Machine-learning estimates, not calculations

According to ML-predicted HSE06, the Ni interstitial and one Lu atom in place of a host Hf atom side by side in monoclinic HfO2 has a binding energy for E_F pinned at the conduction band's bottom of -0.11 eV.